Learned estimates of DFT results for materials that may not exist (not first-principles results).

ML-r²SCAN run on hexagonal Ti4SnC2P (0001) surface (P-6m2) finished: γ_surf = 1.8 J/m²
ML-r²SCAN run on Hf3Au gate on ZrO2 (remark: a learned potential made the glass) finished: unrelaxed work of separation = 4.0 J/m²
ML-r²SCAN run on ZrPd4In (F-43m), In and Zr on each other's sites, charge: 0 finished: formation energy of a pair of neighbouring anti-site defects = 0.5 eV
ML-r2SCAN+rVV10 run on orthorhombic SrAuGa (1 0 1) surface (Pnma) finished: work function φ = 2.5 eV
ML-r²SCAN run on monoclinic GdSc3O6 (P21/m) finished: shear modulus = 86 GPa
ML-HSE06 run on EuCoO3 perovskite (0 0 1) surface, from the bulk band edges finished: ionisation energy = 6.8 eV
ML-r²SCAN run on NbSn2 on ZnTe(001) finished: interfacial energy per unit area (γ_int) = 0.8 J/m²
ML-r²SCAN run on monoclinic KFrSn2P2 (0 2 3) surface (P21/m) finished: γ_surf = 0.3 J/m²
ML-r2SCAN+rVV10 run on ScMn2Te6Pt (P21212), (010) surface finished: work function φ = 5.1 eV
ML-r2SCAN+rVV10 run on monoclinic Nb4ZrN5 (C2/m) finished: shear modulus = 162 GPa
ML-r2SCAN+rVV10 with HSE06 band edges run on RbHoSe2(10-14) grown on KNbO3(100) (remark: 4f levels left out) finished: valence-band offset (RbHoSe2 minus KNbO3) = 2.6 eV
ML-r2SCAN+rVV10 run on CuPd(110) on C-ended WC(0001) (tungsten carbide structure) (remark: this method failed a lab check) finished: W_sep = 4.6 J/m²
ML-r2SCAN+rVV10 run on amorphous Si59Ba28Al13 oxide (remark: a learned potential made the glass) finished: formation energy per atom (E_form) = -3.2 eV/atom
ML-r²SCAN run on monoclinic PrH27C28O14 (Pc) finished: ion-clamped dielectric constant = 2.8
ML-r²SCAN run on β-Ga2O3(100) with a Mo3S4 overlayer finished: interfacial energy per unit area (γ_int) = 1.2 J/m²
ML-r2SCAN+rVV10 with HSE06 band edges run on KI(110) grown on SnO2(100) finished: valence-band offset (KI minus SnO2) = 1.4 eV